The (0001) surface of BeMo<sub>7</sub>Ti<sub>6</sub> in R-3 was studied in ML-r2SCAN, where its surface energy equals 2.52 J/m2.
Within ML-r2SCAN, the (010) surface of Rh<sub>3</sub>Ti in Fmm2 is found to have a surface energy of 2.43 J/m2.